{"formula": "CuGaSe2", "sg": "I-42d", "case": "interstitial H, in the growth that favours it most", "xc": "ML-r²SCAN with HSE06 band edges", "remark": "further charges may be stable", "ΔEf(q = +1) with the Fermi energy at the VBM [eV]": 1.22}
{"formula": "Mg₃Ba₂F₁₀", "sg": "No. 12", "case": "O(F) defect, in the growth that favours it most", "xc": "ML-r²SCAN with HSE06 band edges", "remark": "further charges may be stable", "ΔEf(q = +1) with the Fermi energy at the VBM [eV]": -0.13}
{"formula": "Cd₄Se₃S", "sg": "No. 160", "case": "Seᵢ defect, in the growth that favours it most", "xc": "ML-r²SCAN with HSE06 band edges", "remark": "further charges may be stable", "ΔEf(q = +1) with the Fermi energy at the VBM [eV]": 1.16}
{"formula": "AuYF₆", "sg": "No. 15", "case": "Hᵢ defect, in the growth that favours it most", "xc": "ML-r²SCAN with HSE06 band edges", "remark": "further charges may be stable", "ΔEf(q = +1) with the Fermi energy at the VBM [eV]": -1.50}